Machine-learning estimates, not calculations

film of Pm-3m SrMg (111) on Fm-3m platinum (111) | ML-predicted r2SCAN+rVV10 | work of separation per unit area: 3.56 J m⁻²
film of R-3m PtCoO2 (01-12) on P6/mmm LaGa2 (10-12) | ML-predicted r2SCAN+rVV10 | work of separation per unit area: 2.33 J m⁻²
I-42d MgSiAs2(100) on P63/mmc MgMoN2(10-10) | ML-predicted r2SCAN+rVV10 | work of separation per unit area: 1.76 J m⁻²
film of R-3m PtCoO2 (0001) on P-4m2 AlInAs2 (100) [zincblende (110)] | ML-predicted r2SCAN+rVV10 (remark: this method failed a lab check: work of separation) | work of separation per unit area: 3.9 J m⁻²
film of P6_3/mmc nickel antimonide (10-10) on P-3m1 neodymium oxyselenide (0001) | ML-predicted r2SCAN+rVV10 (remark: this method failed a lab check: work of separation) | work of separation per unit area: 0.54 J m⁻²
film of I4/mmm zirconium trialuminide (001) on P4/nmm lanthanum copper oxyselenide (101) | ML-predicted r2SCAN+rVV10 (remark: this method failed a lab check: work of separation) | work of separation per unit area: 1.43 J m⁻²
film of R-3m Pt2Te3 (0001) on Pnma strontium zinc oxide (001) | ML-predicted r2SCAN+rVV10 (remark: this method failed a lab check: work of separation) | work of separation per unit area: 0.55 J m⁻²
I4/m Nb5Te4(110) on Pbca ZnAs(010) | ML-predicted r2SCAN+rVV10 (remark: this method failed a lab check: work of separation) | work of separation per unit area: 0.73 J m⁻²
film of P2_13 PtAl (100) on Pm-3m YMg (110) | ML-predicted r2SCAN+rVV10 | work of separation per unit area: 2.71 J m⁻²
Im-3m V(100) on P21/c ZrO2(110) | ML-predicted r2SCAN+rVV10 (remark: this method failed a lab check: work of separation) | work of separation per unit area: 2.22 J m⁻²
film of Cmcm tantalum monoboride (010) on Pnnm osmium diantimonide (101) | ML-predicted r2SCAN+rVV10 (remark: this method failed a lab check: work of separation) | work of separation per unit area: 3.79 J m⁻²
film of P-3m1 magnesium iodide (0001) on Pnma BaCu2Se2 (100) | ML-predicted r2SCAN+rVV10 | work of separation per unit area: 0.31 J m⁻²
film of Pm-3m praseodymium hexaboride (111) on P4/mmm BaNb4O6 (001) | ML-predicted r2SCAN+rVV10 | work of separation per unit area: 1.15 J m⁻²
dititanium nitride (110)–nickel (111) interface | ML-predicted r2SCAN+rVV10 (remark: this method has passed no lab check, and failed one on pairs that react) | interface separation energy: 3.87 J m⁻²
film of P6_422 tantalum disilicide (0001) on I4/mmm indium (001) | ML-predicted r2SCAN+rVV10 | work of separation per unit area: 1.83 J m⁻²
film of I4/mcm diiron boride (101) on P-6m2 molybdenum monocarbide (10-10) | ML-predicted r2SCAN+rVV10 | work of separation per unit area: 4.57 J m⁻²
film of I-42m V3S (110) on Cmcm vanadium monoboride (010) | ML-predicted r2SCAN+rVV10 | work of separation per unit area: 4.15 J m⁻²
film of C2/m Nb6C5 (110) on I4/mmm titanium hydride (101) | ML-predicted r2SCAN+rVV10 | work of separation per unit area: 2.7 J m⁻²
film of P6_3/mmc carbon (0001) on P6/mmm tantalum diboride (10-11) | ML-predicted r2SCAN+rVV10 | work of separation per unit area: 0.34 J m⁻²
Pm-3m ZrIr3(111) on R-3 La4Ti3O12(01-12) | ML-predicted r2SCAN+rVV10 (remark: this method failed a lab check: work of separation) | work of separation per unit area: 1.89 J m⁻²
film of P6_3/mmc titanium (0001) on P6_3/mcm pentatitanium trisilicide (10-10) | ML-predicted r2SCAN+rVV10 | work of separation per unit area: 4.37 J m⁻²
film of I4/mmm La2BiO2 (101) on Pnma calcium stannate (010) | ML-predicted r2SCAN+rVV10 (remark: this method failed a lab check: work of separation) | work of separation per unit area: 1.98 J m⁻²
film of I-42m copper zinc germanium sulfide (110) on Fm-3m barium fluoride (110) | ML-predicted r2SCAN+rVV10 | work of separation per unit area: 0.49 J m⁻²
film of Pca2_1 zirconia (100) on R-3m barium hexafluorotitanate (01-12) | ML-predicted r2SCAN+rVV10 | work of separation per unit area: 1.16 J m⁻²